Surrogate-model predictions

According to ML-predicted r²SCAN+rVV10, Pm-3m CoAl (100)/I-42d MgGeAs2 (110) (remark: this method failed a lab check: work of separation) has a work per unit area to separate the interface into two free surfaces of 3.8 J/m^2.